Approximate values from a learned model for real and hypothetical materials (not first-principles results)

ML-r2SCAN predicts that ordered Hf0.25Ti0.75Fe (P4/mmm, tetragonal) has a shear modulus of 93 GPa.
ML-r2SCAN+rVV10 predicts that Cu2H2PdAu (P4/mmm) has a shear modulus of 37.9 GPa.
ML-r2SCAN predicts that Hf3ZnBi8Rh8 (Amm2, orthorhombic) has a shear modulus of 37.9 GPa.
ML-r2SCAN+rVV10 gives Sr4SbAsI2 (P2/m, monoclinic) a shear modulus of 17.6 GPa.
ML-r2SCAN predicts that PtZrO4 (P2/c, monoclinic) has a shear modulus of 74 GPa.
ML-r2SCAN predicts that Cu2SiO3 (Imm2, orthorhombic) has a shear modulus of 25.8 GPa.
ML-r2SCAN gives Ta2CoNi3B3 (Cmcm, orthorhombic) a shear modulus of 164 GPa.
ML-r2SCAN+rVV10 predicts that Ni2Co3Rh3B9N9Cl16 (P3m1) has a shear modulus of 29.0 GPa.